According to ML-r2SCAN+rVV10, melt-quenched amorphous Ge10Si6Sb15Se69 (at.%) (remark: a learned potential made the glass) has a mass per unit volume of 4.43 g/cc.

At the ML-r2SCAN+rVV10 level, melt-quenched amorphous (Ta2O5)0.631(La2O3)0.171(ZrO2)0.198 (remark: a learned potential made the glass) shows a mass per unit volume of 7.30 g/cc.

According to ML-r2SCAN+rVV10, melt-quenched amorphous (ZrO2)0.736(La2O3)0.227(GeO2)0.037 (remark: a learned potential made the glass) has a mass per unit volume of 5.75 g/cc.

According to ML-r2SCAN+rVV10, amorphous Al51Hf40La9 oxynitride with 50% N (remark: a learned potential made the glass) has a mass per unit volume of 6.58 g/cc.